ML estimates (not calculations)

With ML-PBE0, we obtain for a Zn_O center in trigonal Mg2O3Sr [P-3m1, No. 164] (remark: further charges may be stable) a transition level ε(1−/0) measured from the VBM of 4.60 eV.